Predictions of a model fitted to DFT for possibly hypothetical materials (not calculations):

When a-(Ta$_2$O$_5$)$_{0.63}$(Bi$_2$O$_3$)$_{0.21}$(Nb$_2$O$_5$)$_{0.16}$ is calculated with ML-r2SCAN+rVV10 (remark: a learned potential made the glass), the E$_{form}$ is -2.7 eV/atom.
When a-Ge$_{25}$P$_{10}$Se$_{65}$ is calculated with ML-r2SCAN+rVV10 (remark: a learned potential made the glass), the E$_{form}$ is -0.1 eV/atom.
When a-Ge$_{29}$Si$_{21}$S$_{50}$ is calculated with ML-r2SCAN+rVV10 (remark: a learned potential made the glass), the E$_{form}$ is -0.3 eV/atom.
When a-(HfO$_2$)$_{0.631}$(SiO$_2$)$_{0.203}$(Al$_2$O$_3$)$_{0.07}$(TiO$_2$)$_{0.096}$ is calculated with ML-r2SCAN+rVV10 (remark: a learned potential made the glass), the E$_{form}$ is -3.5 eV/atom.